These calculated values have been blurred a little, so none is exact

With approximate HSE06, we obtain for a pair made of Zn-site Li and a Se-site vacancy in zinc selenide ZnSe a charge-state transition level (+1/-1) referenced to the VBM of 2.27 eV.
With approximate HSE06, we obtain for an oxygen divacancy in zircon-type ZrSiO4 a binding energy of the complex (positive if bound) for V(O) (q = +2) + V(O) (q = +2) ⇌ (V(O)-V(O)) (q = +4) of 0.81 eV.